PbZr0.25Sn0.75O3/SrSnO3 on LaAl0.5Ga0.5O3(001) was studied in an ML model of a dielectric-dependent hybrid+SOC (remark: this method failed a lab check), where its valence band lineup (first layer measured from the second layer) equals 1.45 eV. Within an ML model of a dielectric-dependent hybrid+SOC, the lead metastannate/La$_{0.5}$Y$_{0.5}$ScO$_3$ interface (substrate: LSAT(001)) (remark: this method failed a lab check) is found to have a valence band lineup (first layer measured from the second layer) of 0.53 eV. the strontium hafnate/lanthanum aluminate interface (substrate: LaAl$_{0.25}$Sc$_{0.75}$O$_3$(001)) was studied in an ML model of a dielectric-dependent hybrid+SOC (remark: this method failed a lab check), where its valence band lineup (first layer measured from the second layer) equals -0.55 eV. Within an ML model of a dielectric-dependent hybrid+SOC, the K$_{0.5}$Ag$_{0.5}$SbO$_3$/lanthanum gallate interface (substrate: SrZrO$_3$(001)) (remark: this method failed a lab check) is found to have a valence band lineup (first layer measured from the second layer) of 0.44 eV. Within an ML model of a dielectric-dependent hybrid+SOC, β-Al1.5In0.5O3/β-Al0.75In0.25GaO3 on β-Ga2O3(001) (remark: this method failed a lab check) is found to have a valence band lineup (first layer measured from the second layer) of -0.24 eV. the barium stannate/strontium hafnate interface (substrate: SrTiO$_3$(001)) was studied in an ML model of a dielectric-dependent hybrid+SOC (remark: this method failed a lab check), where its valence band lineup (first layer measured from the second layer) equals -0.25 eV. the bismuth scandate/silver tantalate interface (substrate: KTaO$_3$(001)) was studied in an ML model of a dielectric-dependent hybrid+SOC (remark: this method failed a lab check), where its valence band lineup (first layer measured from the second layer) equals 0.20 eV. the KTa$_{0.5}$Sb$_{0.5}$O$_3$/potassium tantalate interface (substrate: Sr$_{0.5}$Pb$_{0.5}$TiO$_3$(001)) was studied in an ML model of a dielectric-dependent hybrid+SOC (remark: this method failed a lab check), where its valence band lineup (first layer measured from the second layer) equals -0.37 eV. the β-(Al$_{0.625}$Ga$_{0.375}$)$_2$O$_3$/β-(Al$_{0.375}$Ga$_{0.625}$)$_2$O$_3$ interface (substrate: β-Ga$_2$O$_3$($\bar{2}$01)) was studied in an ML model of a dielectric-dependent hybrid+SOC (remark: this method failed a lab check), where its valence band lineup (first layer measured from the second layer) equals -0.16 eV. Within an ML model of a dielectric-dependent hybrid+SOC, the potassium tantalate/PbTi$_{0.25}$Ge$_{0.75}$O$_3$ interface (substrate: BaSnO$_3$(001)) (remark: this method failed a lab check) is found to have a valence band lineup (first layer measured from the second layer) of -0.74 eV. the Ca$_{0.5}$Pb$_{0.5}$Zr$_{0.25}$Ti$_{0.75}$O$_3$/potassium niobate interface (substrate: LaScO$_3$(001)) was studied in an ML model of a dielectric-dependent hybrid+SOC (remark: this method failed a lab check), where its valence band lineup (first layer measured from the second layer) equals 0.87 eV. Within an ML model of a dielectric-dependent hybrid+SOC, the β-(Al$_{0.375}$Ga$_{0.625}$)$_2$O$_3$/β-(Al$_{0.75}$In$_{0.25}$)$_2$O$_3$ interface (substrate: β-Al$_{0.25}$Ga$_{1.75}$O$_3$($\bar{2}$01)) (remark: this method failed a lab check) is found to have a valence band lineup (first layer measured from the second layer) of -0.08 eV. the silver antimonate/potassium tantalate interface (substrate: Ba$_{0.5}$Pb$_{0.5}$TiO$_3$(001)) was studied in an ML model of a dielectric-dependent hybrid+SOC (remark: this method failed a lab check), where its valence band lineup (first layer measured from the second layer) equals 0.75 eV. Within an ML model of a dielectric-dependent hybrid+SOC, the Sr$_{0.5}$Ca$_{0.5}$Zr$_{0.5}$Ti$_{0.5}$O$_3$/potassium tantalate interface (substrate: KNbO$_3$(001)) (remark: this method failed a lab check) is found to have a valence band lineup (first layer measured from the second layer) of -0.08 eV. Within an ML model of a dielectric-dependent hybrid+SOC, the sodium antimonate/lanthanum scandate interface (substrate: SrHf$_{0.25}$Ti$_{0.75}$O$_3$(001)) (remark: this method failed a lab check) is found to have a valence band lineup (first layer measured from the second layer) of -0.78 eV. the β-Sc$_2$O$_3$/β-AlGaO$_3$ interface (substrate: β-Al$_{1.5}$In$_{0.25}$Ga$_{0.25}$O$_3$(010)) was studied in an ML model of a dielectric-dependent hybrid+SOC (remark: this method failed a lab check), where its valence band lineup (first layer measured from the second layer) equals 0.15 eV.